{"formula": "ScGe–GaP (001) interface", "xc": "ML-r2SCAN", "interfacial energy [J/m^2]": -0.25}